Surrogate-model predictions

estimated r2SCAN gives substitutional Au on the C sublattice diffusing with a C vacancy carrying total charge -1 in 4H-SiC a rate-limiting migration barrier of 4.55 eV.